Output of a DFT surrogate for materials that may not exist

potassium nickel trifluoride (KNiF$_3$) [Pnma]
functional: ML-HSE
high-frequency dielectric constant ε$_∞$: 2.24